formula, symmetry, theory, predicted band gap [eV]
calcium magnesium dioxide, "P321, No. 150", ML-HSE06, 5.31